Rough figures, taken from calculations and perturbed at random

approximate HSE06 run on 4H-SiC, nearest-neighbor pair of interstitial F and As on the Si site finished: binding energy at E_F = mid-gap = 0.6 eV
approximate HSE06 run on zinc-blende ZnS [F-43m], nearest-neighbour pair of the V_Zn defect and substitutional Na on the Zn site (remark: Na_Zn–v_Zn can rearrange into a lower defect) finished: complex binding energy for total charge -1 = 1.42 eV
approximate HSE06 run on zinc-blende CdTe, Ag on Cd's site next to Ga on Cd's site finished: binding energy (Fermi level at mid-gap) = 0.41 eV
approximate HSE06 run on polar orthorhombic HfO2, Sr substituting for Hf next to C occupying one O site finished: binding energy (positive if they attract) (between neutral defects) = 5.22 eV